Learned estimates of DFT results (not simulated directly):

Calculations on Sc2W6Ga [R-3m] with ML-r2SCAN yield a figure of merit ρλ along the optimal transport axis of 13.1 ×10⁻¹⁶ Ω m². With ML-r2SCAN, we obtain for Ba8Ga2Sn [C2/m] a figure of merit ρλ along the optimal transport axis of 68.6 ×10⁻¹⁶ Ω m². With ML-r2SCAN, we obtain for Sn2ZrLa8 [C2/m, no. 12] a figure of merit ρλ along the optimal transport axis of 23.1 ×10⁻¹⁶ Ω m². Calculations on Pt15CrAl2Ti3Y [P4/mmm, no. 123] with ML-r2SCAN yield a figure of merit ρλ along the optimal transport axis of 24.7 ×10⁻¹⁶ Ω m². With ML-r2SCAN, we obtain for Rh5PtY2Si2 [P2/m, no. 10] a figure of merit ρλ along the optimal transport axis of 11.4 ×10⁻¹⁶ Ω m². With ML-r2SCAN, we obtain for PtYGe [I4_1md, no. 109] a figure of merit ρλ along the optimal transport axis of 14.8 ×10⁻¹⁶ Ω m². With ML-r2SCAN, we obtain for Sn6Cu4Zr3 [I4/mmm, no. 139] a figure of merit ρλ along the optimal transport axis of 22.0 ×10⁻¹⁶ Ω m². Calculations on Sc3NiN2Al3 [P-62m, no. 189] with ML-r2SCAN yield a figure of merit ρλ along the optimal transport axis of 12.2 ×10⁻¹⁶ Ω m². Calculations on Nb10Tl2Co7Bi7Se27 [P-62m] with ML-r2SCAN yield a figure of merit ρλ along the optimal transport axis of 42.3 ×10⁻¹⁶ Ω m². Calculations on ZrCoAu [I4mm, no. 107] with ML-r2SCAN yield a figure of merit ρλ along the optimal transport axis of 19.8 ×10⁻¹⁶ Ω m². With ML-r2SCAN, we obtain for CaYCo2Si4 [Pnma] a figure of merit ρλ along the optimal transport axis of 15.5 ×10⁻¹⁶ Ω m². Calculations on La3SbTe2 [C2/m] with ML-r²SCAN+rVV10 yield a figure of merit ρλ along the optimal transport axis of 19.9 ×10⁻¹⁶ Ω m². Calculations on Au6ScY2 [C2/m, no. 12] with ML-r2SCAN yield a figure of merit ρλ along the optimal transport axis of 16.6 ×10⁻¹⁶ Ω m². With ML-r2SCAN, we obtain for CaSi2Pt [P4/mmm, no. 123] a figure of merit ρλ along the optimal transport axis of 14.5 ×10⁻¹⁶ Ω m². With ML-r2SCAN, we obtain for GaMg2PtCa [I4mm, no. 107] a figure of merit ρλ along the optimal transport axis of 10.7 ×10⁻¹⁶ Ω m². Calculations on Ba2Zn6Mg3 [P-3m1] with ML-r2SCAN yield a figure of merit ρλ along the optimal transport axis of 15.2 ×10⁻¹⁶ Ω m². Calculations on Pd5CaSb2 [Immm, no. 71] with ML-r2SCAN yield a figure of merit ρλ along the optimal transport axis of 13.6 ×10⁻¹⁶ Ω m². With ML-r2SCAN, we obtain for AlAu2La3 [P4/mmm, no. 123] a figure of merit ρλ along the optimal transport axis of 15.3 ×10⁻¹⁶ Ω m². With ML-r2SCAN, we obtain for SmAu2Zn9 [I41/amd] a figure of merit ρλ along the optimal transport axis of 20.2 ×10⁻¹⁶ Ω m². Calculations on Cu3TiSi3 [I4_1/amd, no. 141] with ML-r2SCAN yield a figure of merit ρλ along the optimal transport axis of 17.3 ×10⁻¹⁶ Ω m². Calculations on Ir6Pd5Sc [Immm, no. 71] with ML-r2SCAN yield a figure of merit ρλ along the optimal transport axis of 7.9 ×10⁻¹⁶ Ω m². With ML-r2SCAN, we obtain for LaS2 [P4/nmm, no. 129] a figure of merit ρλ along the optimal transport axis of 15.4 ×10⁻¹⁶ Ω m². Calculations on Ag4Au5In [P4/mmm] with ML-r2SCAN yield a figure of merit ρλ along the optimal transport axis of 10.2 ×10⁻¹⁶ Ω m². With ML-r2SCAN, we obtain for Pt6GaGe [I-42m] a figure of merit ρλ along the optimal transport axis of 16.7 ×10⁻¹⁶ Ω m². With ML-r2SCAN, we obtain for Au3Ba4Si [P-6m2, no. 187] a figure of merit ρλ along the optimal transport axis of 27.0 ×10⁻¹⁶ Ω m². Calculations on BiIn2Zn [P4/mmm, no. 123] with ML-r²SCAN+rVV10 yield a figure of merit ρλ along the optimal transport axis of 8.8 ×10⁻¹⁶ Ω m². With ML-r2SCAN, we obtain for Cu32Zn16Ti8Ca7Sr [R3m, no. 160] a figure of merit ρλ along the optimal transport axis of 18.3 ×10⁻¹⁶ Ω m². With ML-r2SCAN, we obtain for Rh10Ir5Cr3Al18 [Immm, no. 71] a figure of merit ρλ along the optimal transport axis of 25.6 ×10⁻¹⁶ Ω m². With ML-r2SCAN, we obtain for Ta2PtSrGe [Amm2, no. 38] a figure of merit ρλ along the optimal transport axis of 15.4 ×10⁻¹⁶ Ω m². Calculations on Ir2ZnLu2Y2 [Amm2, no. 38] with ML-r2SCAN yield a figure of merit ρλ along the optimal transport axis of 16.7 ×10⁻¹⁶ Ω m². Calculations on AlGaRhV [Pmmm, no. 47] with ML-r2SCAN yield a figure of merit ρλ along the optimal transport axis of 14.8 ×10⁻¹⁶ Ω m². With ML-r2SCAN, we obtain for Rh4LaGe6 [I-42m, no. 121] a figure of merit ρλ along the optimal transport axis of 20.0 ×10⁻¹⁶ Ω m².